Rough figures, taken from calculations and perturbed at random

With approximate hybrid DFT (HSE06), we obtain for silicon substituting for hafnium complexed with silicon substituting for hafnium in orthorhombic HfO2 in Pca21 a charge-state transition level (0/2−) referenced to the VBM of 4.4 eV.